None of the values below was calculated or measured; each is a machine-learned estimate of what the named method would yield. Some random noise has been added.

The short answer is that the surrogate r2SCAN meta-GGA bulk-to-interface transfer energy (dopant energy at the best interface site minus that in the semiconductor) for one C atom in an interstitial position located at the SiGe(100)/Sc5Si3 (Mn5Si3 type) boundary (remark: an idealized interface) is -2.8 eV.
Question: For a complex of an added O atom on top of the layer and Bi occupying one Mo site at nearest-neighbour separation in monolayer MoTe2, what is the binding energy (separated minus paired, all defects neutral) in surrogate HSE06 hybrid DFT? Answer: 1.0 eV.
Result for the (Si_As + Li_i) complex in zincblende gallium(III) arsenide (F-43m), surrogate HSE06 hybrid DFT level, binding energy for neutral pair from neutral constituents (positive if bound): 1.3 eV.
Going by surrogate r2SCAN meta-GGA, the interfacial segregation energy (energy at the preferred interface site, taking the semiconductor interior as zero) for Pd on Si(110) with substitutional B at the interface (remark: an idealized interface) should be -0.6 eV.
Modelling a pair made of the Ni interstitial and the vanadium interstitial in m-hafnium dioxide with surrogate HSE06 hybrid DFT, one finds that the binding energy (positive if they attract) (between neutral defects) is -0.37 eV.
For the Na–vacancy complex (Na_Ga–V_Ga) in zinc-blende gallium antimonide (F-43m, cubic), the surrogate HSE06 hybrid DFT binding energy Eb (neutral pair from neutral constituents, positive means attraction) is 1.4 eV.
In the case of a film of TiN(001) on RuSi(110) with 8.4 atoms of C per square nanometre at the interface (remark: not checked against measurements), the work of separation (relaxed, with the impurity staying on whichever surface gives the lower energy) from surrogate r2SCAN meta-GGA is 1.7 J/m^2.
The entry for the Ag(111)-on-B-terminated TiB2(0001) interface carrying a sheet density of 7.2e14 Cl atoms per cm² (remark: not checked against measurements) records the surrogate r2SCAN meta-GGA relaxed separation work (lower of the values for leaving the impurity on the film or on the substrate) as about 0.2 J/m^2.
When an interstitial Mn atom held at a vacancy whose nearest neighbours include one In in diamond cubic Si is treated with surrogate HSE06 hybrid DFT, the attachment energy (one extra neutral interstitial joining a neutral cluster, positive if bound) is 2.0 eV.
Density functional theory with surrogate r²SCAN+rVV10 puts the relaxed work of separation (impurity left on the energetically preferred surface) for the Pd(111)/RuO2(110) boundary decorated with O at 8.9 atoms per nm² (remark: this method has passed no lab check, and failed one on pairs that react) at 1.5 J/m^2.
For a system consisting of N-terminated ε-TaN-type TaN(11-21) covered first with O at a coverage of 0.17 ML and then with Cr(110) (remark: this method has passed no lab check, and failed one on pairs that react), the surrogate r²SCAN+rVV10 work of separation after relaxation is 3.0 J/m^2.
With the surrogate r2SCAN meta-GGA functional, the bulk-to-interface transfer energy (dopant energy at the best interface site minus that in the semiconductor) for In on a host lattice site in the interfacial region of amorphous SnO2/Si(100) (remark: an idealized interface; a learned potential made the glass) works out to about 0.2 eV.
Surrogate r²SCAN+rVV10 predicts the work of separation (relaxed, with the impurity staying on whichever surface gives the lower energy) for the Pt(111)-on-rutile-type TiO2(110) interface carrying P at an areal density of 7.8 nm^-2 (remark: this method failed a lab check: a work of adhesion's change between two substrates) to be 1.19 J/m^2.
Going by surrogate HSE06 hybrid DFT, the neutral-state binding energy for the Br-on-S substitution directly beside the Sr-on-Mo substitution in monolayer MoS2 should be 2.7 eV.
Our surrogate r2SCAN meta-GGA estimate of the solute segregation energy (energy with the dopant at its preferred interface site less that with it in the semiconductor) for one Ru atom in an interstitial position placed at the Cu-on-Si(100) interface (remark: an idealized interface) is -2.07 eV.
Using surrogate r2SCAN meta-GGA, we find that the work of adhesion (energy per area to part the interface into relaxed surfaces, leaving the impurity where the energy is lower) for the Al(111)/HfC(110) boundary decorated with 5.5e14 atoms/cm² of P (remark: not checked against measurements) is 1.7 J/m^2.
Evaluating the binding energy Eb (positive means attraction) for neutral defects for a pair made of a W substitutional and a Pt interstitial (W_Ge–Pt_i) in diamond-cubic germanium (Fd-3m) with surrogate HSE06 hybrid DFT gives 1.7 eV.
